# Properties predicted by machine learning for materials that may not exist

Calculations on the thallium(0001)–nickel disilicide (110) interface with ML-r2SCAN+rVV10 (remark: this method failed a lab check) yield a work of separation of 1.20 J/m².
With ML-r2SCAN+rVV10, we obtain for In5Ge5I9Cl6 [No. 5] an estimated VBM–CBM gap of 1.42 eV.
Calculations on Ba9Ga3Bi4Sb3 [No. 156] with ML-r2SCAN+rVV10 yield a mh of 0.82 m_e.
With ML-DFT-r2SCAN, we obtain for the interface between Fe3Os and amorphous zirconia (remark: a learned potential made the glass) an unrelaxed work of separation of 2.36 J/m².